cubic YNiCuV in F-43m by ML-DFT (r2SCAN) → imaginary part of the dielectric function at 633 nm 15.7
ScMgAgCa in F-43m by ML-DFT (r2SCAN) → ratio of bulk to shear moduli (K/G) 2.19
Rb2Ba2NbCr2O10 in Imma by ML-r2SCAN+U → equivalent Debye temperature for the first phonon frequency moment 595 K
MnInAlS4 in I-4, at 300 K by ML-r2SCAN+rVV10 → lattice heat conductivity 8.1 W m-1 K-1
Hf4Zr3In in Immm by ML-DFT (r2SCAN) → R at λ = 450 nm 52.8 %
N10H4F2 in P21/c by ML-r2SCAN+SOC → r2SCAN+SOC band gap 5.41 eV
orthorhombic Te3Pd4 in Immm by ML-DFT (r2SCAN) → perceptual lightness L* 84.4
CaNi4AsP2 in P4/mmm by ML-DFT (r2SCAN) → transport spin polarization Pt 19 %